ML estimates for possibly hypothetical materials (not calculations).

[ML-r2SCAN+rVV10 shifted to the HSE06 gap] orthorhombic Cd1 Gd1 Rb1 Se3 (space group Cmcm): limiting efficiency of a 0.5-micrometre-thick solar cell based on the direct absorption spectrum = 4.1 %
[ML-r2SCAN] tetragonal Cs2 Mg2 Pd1 Pt2 Ti1 (space group P-42m): unscreened plasma energy of the conduction electrons = 2.58 eV
[ML-r2SCAN, of the electrons alone, at long wavelengths] rhombohedral Hf1 O6 Sr2 Zr1 (space group R3): index of refraction (n) = 2.02
[ML-r2SCAN+U and HSE06] monoclinic Ba3 O9 Ti2 V1 (space group C2/m): maximum polar-mode LO frequency ωLO = 764 1/cm
[ML-r2SCAN] orthorhombic Hf2 In1 Rh2 (space group Immm): vl = 4.24 km s⁻¹
[ML-r2SCAN+rVV10 shifted to the HSE06 gap] tetragonal C₁₀H₆Br₄F₂HgN₂ (space group P-4b2): n(E ⊥ c) at 589 nm = 1.89
[ML-r2SCAN] orthorhombic Pd6 Ti5 Zr1 (space group Cmmm): ωp,max = 4.93 eV
[ML-r2SCAN] monoclinic C5 Pt3 Sr4 (space group C2/m): bulk-to-shear modulus ratio = 2.66
[ML-r2SCAN] tetragonal Cu4 In1 Se11 Si2 Y1 Zn3 (space group I-42m), at 300 K: coherence contribution to lattice thermal conductivity in percent = 16.2
[ML-r2SCAN] tetragonal Au1 Co2 Ti3 (space group P4/mmm): predicted band gap with SOC = 0.00 eV
[ML-r2SCAN with HSE06's shift] Nb₀.₄₆Ti₀.₃₇Hf₀.₁₇O₂.₂₃ glass (remark: a learned potential made the glass; this method failed a lab check): refractive index at 633 nm = 2.248
[ML-r2SCAN] tetragonal Fe1 Nb2 Ni9 (space group P4/mmm): ρλ along the worst axis = 45.4 ×10⁻¹⁶ Ω m²
[ML-r2SCAN] hexagonal Cl3 Ga1 O9 (space group P6₃): electron polaron binding energy Ep = 176 meV
[ML-r2SCAN] V₂ZnC MAX phase: interband ε2 at 0.75 eV = 49.9
[ML-r2SCAN+rVV10] tetragonal Bi2 Cs2 Eu1 Sr1 (space group P-4m2): net spin moment = 0.772 μB/atom
[ML-r2SCAN+rVV10 with HSE06 band edges] cubic FeSi(110)/cubic CsAu(110) interface: conduction band discontinuity ΔEc (positive if higher in FeSi) = 0.71 eV
[ML-r2SCAN] ScTi5Ru6 (space group Immm): mean ε2 over 800–2500 nm (interband only, no Drude term) = 13.5
[ML-r2SCAN+rVV10] CuAu(101)–TiN(001) interface: equilibrium interface separation deq = 2.48 Å
[ML-r2SCAN] monoclinic Al1 Ge4 Ir2 (space group C2/m): average acoustic velocity = 2.85 km s⁻¹
[ML-r2SCAN] BaV2O3(PO4)2 (space group R-3c): single-crystal elastic constant C33 = 85 GPa
[ML-r2SCAN] Mn6Pt2Ag (space group P-62m): zero-point energy = 28.6 meV atom⁻¹
[ML-r2SCAN] cubic Np3 Se4 (space group I-43d): spin polarisation of the current = 100 %
[ML-r2SCAN] LiGaSi2O6 (space group C2/c), at 300 K: CV = 2.72 MJ/(m³ K)
[ML-r2SCAN+rVV10] Ca2YRh (space group Amm2): visible light transmission (VLT) through a 10 nm film = 38.7 %
[ML-r2SCAN] rhombohedral Ti₁₈In₈H₃C₁₃ (space group R3m): cohesive energy of the solid = 5.76 eV atom⁻¹
[ML-r2SCAN] Ru12In3Au (space group P4/mmm): interband ε2 at 0.75 eV = 96
[ML-r2SCAN+U] monoclinic Ca1 Co2 Na1 O8 Sr1 U1 (space group C2): ρ_calc = 5.90 g/cm^3
[ML-r2SCAN+rVV10 and r2SCAN] monoclinic Cs2 In1 P2 S7 (space group C2/m): average LO phonon energy = 21.2 meV
[ML-r2SCAN] tetragonal Al2 In6 Nb3 Rh3 Y2 (space group P-4m2): visible light transmission (VLT) through a 10 nm film = 21.3 %
[ML-r2SCAN] monoclinic Fe1 In2 Ir3 Zr3 (space group C2): tensile modulus = 160 GPa
[ML-r2SCAN] Yb3NiGe2 (space group Pnma): N(EF) = 1.40 per eV per atom
[ML-r2SCAN] orthorhombic Ag5 La2 Y5 (space group Pmmm): σ_abs/V for a small spherical nanoparticle in water at λ = 700–1350 nm = 6.45 μm²/μm³